{"formula": "Li2Ni2UTe4", "sg": "C2/m", "xc": "ML-DFT-HSE06", "predicted band gap [eV]": 0.09}
{"formula": "non-crystalline Co0.51B0.41Ni0.08", "xc": "ML-DFT-r2SCAN", "remark": "a learned potential made the glass", "density [g/cm³]": 7.68}
{"formula": "rhombohedral Al2MgPd4Sr", "sg": "R-3m", "xc": "ML-DFT-r2SCAN", "plasma frequency [eV]": 5.70}
{"formula": "LuSi–diamond(110) interface", "xc": "ML-r2SCAN with HSE06 band edges", "remark": "this method failed a lab check", "electron barrier [eV]": 4.29}